Approximate values from a learned model for known or invented materials

1. F-43m TiPtGe(110) on F-43m ErNiSb(110): ML-r2SCAN+rVV10 (remark: this method failed a lab check) ideal work of separation (W_sep) 3.15 J m-2
2. GeNd6O4(PO4)4 [P-1]: ML-HSE06 hybrid DFT (remark: without LO-TO splitting) maximum zone-center phonon frequency (no LO-TO splitting) 1129 1/cm